Values estimated by a neural network for known or invented materials:

| formula | theory | remark | W_sep [J/m2] |
|---|---|---|---|
| R-3m CuFeO₂ (01-12) covered by Fm-3m YSe (100) | ML-r2SCAN+rVV10 | this method failed a lab check | 1.70 |
| Fm-3m Cu (110) covered by Fm-3m TiN (100) | ML-r2SCAN+rVV10 | this method failed a lab check | 1.80 |
| F-43m InAs(110) on Fd-3m MgAl2O4(110) | ML-r2SCAN+rVV10 | this method failed a lab check | 0.84 |
| Fm-3m CeO₂ (110) covered by I4/mcm CuAl₂ (211) | ML-r2SCAN+rVV10 | this method failed a lab check | 2.32 |
| P-3m1 PtS₂ (0001) covered by Pnma Cr₃C₂ (001) | ML-r2SCAN+rVV10 | this method failed a lab check | 2.20 |
| Pmn2₁ Ag₃PS₄ (110) covered by P6₃/m Sr₃GaN₃ (0001) | ML-r2SCAN+rVV10 | this method failed a lab check | 0.95 |
| Fm-3m Au(111) on P63/mmc AgAlO2(11-20) | ML-r2SCAN+rVV10 | this method failed a lab check | 1.08 |
| P4mm BaTiO₃ (110) covered by Cc Cu₂GeS₃ (010) | ML-r2SCAN+rVV10 | this method failed a lab check | 1.20 |